Q: What does an ML model of the study of adsorption in HSE06 (starting from r2SCAN's structures) give for a (041) slab of Sn2Pt5Fe in Pbam, No. 55?
A: The ΔE_H* (HSE06) is -0.71 eV.

Q: What does ML-RPBE give for the (010) surface of InPt2Pd2 in Cmmm?
A: The RPBE-calculated adsorption energy E_ads for OH is 0.81 eV.

Q: What does ML-RPBE give for a (11-21) slab of NbMnB in P-62m, No. 189?
A: The RPBE-calculated adsorption energy E_ads for CO is -2.11 eV.

Q: What does ML-r2SCAN meta-GGA give for a (100) slab of Hf4BTe5 in C2/m, No. 12?
A: The energy of oxygen adsorption with the regularized-restored SCAN (r²SCAN) functional is -1.15 eV.

Q: What does ML-RPBE give for the (101) surface of Nb4CN4 in I4/m?
A: The RPBE-calculated adsorption energy E_ads for OH is -1.07 eV.

Task: estimate the ML-r2SCAN meta-GGA result for a (0001) slab of AgTe in R-3m, No. 166.
Answer: E_ads of OOH (r2SCAN) 4.61 eV

Task: estimate the ML-RPBE result for a (11-21) slab of Th3MnSi5 in P-62m, No. 189.
Answer: DFT-RPBE adsorption energy E_ads of C 2.02 eV

Task: estimate the ML-RPBE result for a (211) slab of Re9ZnGe2 in P4/mmm, No. 123.
Answer: DFT-RPBE adsorption energy E_ads of C 1.21 eV